# Predictions of a model fitted to DFT for possibly hypothetical materials (not calculations)

ML-r²SCAN run on Cr3V4 (space group R-3m), (01-18) surface finished: work function = 4.44 eV